# Predictions of a model fitted to DFT for known or invented materials

S solute in Au at 550 K by ML-DFT (r2SCAN) -> grain-boundary segregation free energy ΔG_seg -0.68 eV
tetragonal Ca4As2O(001) on top of cubic TbNiSb(110) by ML-r2SCAN+rVV10 (remark: this method failed a lab check) -> work of separation 1.15 J m⁻²
interface of NaNbO3 with Ba0.5Sr0.5TiO3, coherently strained to (001)-oriented AgNbO3 by an ML model of a dielectric-dependent hybrid with spin–orbit coupling (remark: this method failed a lab check) -> barrier height for holes going from the first layer to the second layer -0.36 eV
Ge2BiIn3S8 (#12) by ML-DFT (r2SCAN) -> ion-clamped dielectric constant 9.2
calcium fluoride (#225) by ML-PBE0 -> ion-clamped dielectric constant 2.12
CaAs2 (#98) by ML-DFT (r2SCAN) -> total (electronic + ionic) dielectric constant 17.6
Bi2OSe2 (#139), O_i, in the growth that favours it most by ML-r2SCAN+rVV10 with HSE06 band edges (remark: further charges may be stable) -> midgap formation energy 1.30 eV
Ce3LiRb4S8 (#12) by ML-r2SCAN+rVV10 -> plasma energy 0.27 eV